Surrogate-model predictions

Task: estimate the surrogate HSE06 result for Zn replacing a Ga atom beside a Lu atom occupying a Ga site in wurtzite GaN (P63mc) (remark: shallow levels aren't counted).
Answer: transition level for 0/-1 relative to the VBM 0.4 eV

Q: What does ML-estimated HSE06 give for Br on Te's site next to interstitial N in zinc-blende CdTe?
A: The binding energy for E_F pinned at the valence band's top is 0.01 eV.

Q: What does ML-estimated HSE06 give for one Ni atom in an interstitial position and a single Sb atom replacing Sn on neighbouring sites in rutile SnO2 (remark: shallow levels aren't counted)?
A: The +2/+1 level below the conduction band minimum is 0.82 eV.

Task: estimate the ML-HSE06 result for substitutional As on the N sublattice paired with interstitial H in hexagonal BN (remark: shallow levels aren't counted).
Answer: transition level below conduction band (+1/0) 2.27 eV

Q: What does ML-HSE06 give for a single S atom replacing O and B on the Al sublattice side by side in θ-Al2O3 (remark: shallow levels aren't counted)?
A: The transition level for +4/+3 relative to the VBM is 0.22 eV.

Q: What does surrogate HSE06 give for a C atom at an interstitial site beside a Ti atom occupying a Si site in 4H-SiC?
A: The binding energy of the complex formed via Ti_Si(0) + C_i(+1) → Ti_Si–C_i(+1) is 0.96 eV.

Task: estimate the surrogate HSE06 result for Na occupying one Hf site next to the Ti-on-Hf substitution in monoclinic HfO2 (remark: shallow levels aren't counted).
Answer: energy of the -1/-3 transition above the valence band top 1.69 eV

Q: What does surrogate HSE06 give for the Sb_Si-Cr_i pair in silicon?
A: The binding energy with pair and constituents neutral is 0.08 eV.

Q: What does ML-predicted HSE06 give for the Ca_Zr-C_i complex in monoclinic ZrO2 (P21/c)?
A: The Fermi-level-dependent binding energy at the host's own trapped hole's level is 0.28 eV.

Q: What does ML-estimated HSE06 give for one Cr atom in an interstitial position immediately neighbouring F at an interstitial site in MgO (Fm-3m)?
A: The binding energy (positive if they attract) (Fermi level at the conduction band's bottom) is 0.38 eV.

Task: estimate the ML-HSE06 result for the 1NN complex of the Na-on-W substitution with substitutional Ag on the W site in 2H-WSe2 (P63/mmc).
Answer: binding energy (Fermi level at mid-gap) 1.28 eV

Task: estimate the ML-predicted HSE06 result for the first-neighbour pair formed by substitutional Mg on the La site and substitutional Ta on the La site in hexagonal La2O3 (P-3m1).
Answer: binding energy for E_F pinned at mid-gap 0.56 eV

Q: What does estimated HSE06 give for the first-neighbour pair formed by Na substituting for Zr and substitutional Ti on the Hf site in HfZrO4 (Pc) (an ordered alloy)?
A: The binding energy for Na_Zr(-3) + Ti_Hf(0) → Na_Zr–Ti_Hf(-3) is 0.37 eV.

Q: What does surrogate HSE06 give for a P atom occupying a Ge site paired with a Cr atom at an interstitial site in quartz-type GeO2?
A: The binding energy in the neutral charge state is 1.63 eV.

Task: estimate the ML-estimated HSE06 result for a nearest-neighbor pair of a Nb_Mo substitution and silver substituting for molybdenum in bulk 2H-MoS2 (remark: shallow levels aren't counted).
Answer: energy of the 0/-1 transition above the valence band top 0.22 eV

Task: estimate the estimated r2SCAN result for the -2 state of Be_Zn with a neighbouring V_Zn in ZnTe (F-43m) (zinc-blende).
Answer: migration energy 1.46 eV